Estimated by a model fitted to DFT

compound  method  remark  interfacial work of separation [J m⁻²]
Zr5Si3 (0001) deposited on CaCd2As2 (0001)  ML-predicted r2SCAN+rVV10  this method failed a lab check: work of separation  2.28
LuRh2 (110) deposited on Ba2ZnSb2 (011)  ML-predicted r2SCAN+rVV10  this method failed a lab check: work of separation  2.06
VN (100) deposited on YPt3 (111)  ML-predicted r2SCAN+rVV10  -  2.27
LiGa (111) deposited on CaTe (100)  ML-predicted r2SCAN+rVV10  this method failed a lab check: work of separation  0.43
Fe3Al2Si4 (010) deposited on monoclinic MoTe2 (001)  ML-predicted r2SCAN+rVV10  -  0.94
NbB2 (10-11) deposited on Li2ZrF6 (10-10)  ML-predicted r2SCAN+rVV10  this method failed a lab check: work of separation  0.33
I4/mmm NbPd3(101) on Cmcm HfSi2(001)  ML-predicted r2SCAN+rVV10  -  3.82
Cu (110) deposited on TaMoN (001)  ML-predicted r2SCAN+rVV10  -  1.97
I41/amd CaCrO4(101) on R-3c ZnCO3(10-14)  ML-predicted r2SCAN+rVV10  -  0.67
NbRh3 (110) deposited on SnF3 (110)  ML-predicted r2SCAN+rVV10  this method failed a lab check: work of separation  2.13
Na (110) deposited on TiGa3 (112)  ML-predicted r2SCAN+rVV10  -  1.09
Tb (10-11) deposited on Al (100)  ML-predicted r2SCAN+rVV10  -  2.51